- CrTaSe4 in I41md: ML-DFT (r2SCAN) interband ε2 (3 eV) 7.1
- W8Mn in I4/mmm: ML-DFT (r2SCAN) interband ε2 (3 eV) 20
- SrAuAl2 in P42/nmc: ML-DFT (r2SCAN) interband ε2 (3 eV) 12
- Cu2Pd5Zn2 in C2/m: ML-DFT (r2SCAN) interband ε2 (3 eV) 10